Crystal	Symmetry	Theory	Result
VB	Cmcm, #63	ML-r2SCAN+rVV10, quasi-harmonic to first order	α_V/3 at 300 K (r2SCAN) 5 ×10⁻⁶ K⁻¹
Al3FeTe8	P4/mmm	ML-r2SCAN, quasi-harmonic to first order	α_V/3 at 300 K (r2SCAN) 14 ×10⁻⁶ K⁻¹
Mg24TaIn3Ir7	I41md, #109	ML-r2SCAN, quasi-harmonic to first order	α_V/3 at 300 K (r2SCAN) 13 ×10⁻⁶ K⁻¹
SbPt	P4/mmm, #123	ML-r²SCAN	average linear thermal expansion coefficient at 300 K 13 ×10⁻⁶ K⁻¹
Ca3InO4	P3m1, #156	ML-r²SCAN	average linear thermal expansion coefficient at 300 K 11 ×10⁻⁶ K⁻¹
Au3Cu13	Amm2	ML-r2SCAN, quasi-harmonic to first order	α_V/3 at 300 K (r2SCAN) 16 ×10⁻⁶ K⁻¹
Mg2Mn3Rh10	P-62m, #189	ML-r2SCAN, quasi-harmonic to first order	α_V/3 at 300 K (r2SCAN) 10 ×10⁻⁶ K⁻¹
YTeF	P4/nmm	ML-r²SCAN	average linear thermal expansion coefficient at 300 K 15 ×10⁻⁶ K⁻¹